crystal & space group & functional & remark & result \\
\hline
LaGa$_{7}$ (21$\bar{3}$1) & R$\bar{3}$m & ML-r2SCAN & - & surface energy γ 0.64 J/m^2 \\
Ta$_{10}$Ga$_{11}$Ni$_{6}$Mo$_{17}$ & P$\bar{6}$ & ML-r2SCAN & - & shear elastic modulus 102 GPa \\
Tl$_{2}$GeS$_{3}$ & P$\bar{1}$ & ML-r2SCAN and r2SCAN+rVV10 & - & static dielectric constant 20.2 \\
amorphous Al79S21 oxynitride with 66% N & - & ML-r2SCAN+rVV10 & a learned potential made the glass & E-modulus 197 GPa \\